compound, space group, case, method, remark, result
Hf2Ta17CdSe8S3, P4/mmm, -, ML-HSE, -, predicted E_gap 0.00 eV
orthorhombic NaGa32Ag7Ir8F16, No. 51, -, ML-r²SCAN, -, predicted E_gap 0.00 eV
film of rhombohedral BaSnF6 (01-12) on cubic SrSe (100), -, -, ML-r²SCAN+rVV10 with HSE06 band edges, -, valence-band offset (BaSnF6 minus SrSe) -5.77 eV
monoclinic Rb3P4HS12, No. 14, -, ML-HSE, -, ε_inf 3.82
monoclinic Mg3Ta2N4, No. 10, -, ML-r²SCAN, -, formation energy from the elements -1.17 eV per atom
Cu2Al2Te3S, C2, "Mg on Cu's site, in the growth that favours it most", ML-r²SCAN+rVV10 with HSE06 band edges, further charges may be stable, defect formation energy at mid-gap 1.23 eV
InAl2CrSe6, C2/c, "Cr vacancy, in the growth that favours it most", ML-r²SCAN with HSE06 band edges, further charges may be stable, defect formation energy at mid-gap 1.86 eV
"SiO2/HfO2 (amorphous, oxide dipole layer with Dy/Ra = 50/50)", -, -, ML-r²SCAN, a learned potential made the glass; this method failed a lab check; the HfO2 is largely crystalline, shift in threshold voltage -0.767 V